We used a machine-learned model to estimate what the named method would give for every value below; these are not calculations or measurements. Some random noise has been added.

The segregation energy (minimum dopant energy over interface sites minus its energy within the semiconductor) that estimated r²SCAN assigns to one Cl atom in an interstitial position located at the Si(110)/LaGe (relaxed from COD 7222537) boundary (remark: an idealized interface) is -2.6 eV.
For the segregation energy (best interface site versus semiconductor bulk, negative values favour pile-up) for Hf at an interstitial site where Ti meets SiGe(100) (remark: an idealized interface), the estimated r²SCAN value is -3.8 eV.
[estimated r²SCAN] The segregation energy per dopant atom for the Ni interstitial at the SiGe(110) face beneath a layer of Pt2Si (remark: an idealized interface) is -1.3 eV.
Question: For Sb occupying one Si site in the interfacial region of Ti/SiGe(110) (remark: an idealized interface), what is the dopant segregation energy in estimated r²SCAN? Answer: -1.54 eV.
The estimated r²SCAN result for the segregation energy (best interface site versus semiconductor bulk, negative values favour pile-up) of TaPt3 on Si(110) with S at an interstitial site at the interface (remark: an idealized interface) is -1.8 eV.
Modelling an interface between a-La0.9Ga0.1O1.5 and SiGe(100) containing C substituting for Si (remark: an idealized interface; a learned potential made the glass) with estimated r²SCAN, one finds that the interface segregation energy is about -0.54 eV.
The value we adopt for the estimated r²SCAN dopant segregation energy of substitutional S in the interfacial region of LaZn (relaxed from COD 9008827)/Si(100) (remark: an idealized interface) is -4.2 eV.
